Estimates, from a fitted model

CaH8Y2 is characterized by an ML-estimated optical refractive index of 2.35.
BaNd0.4Bi1.6O4 has an ML-estimated refractive index of approximately 2.3.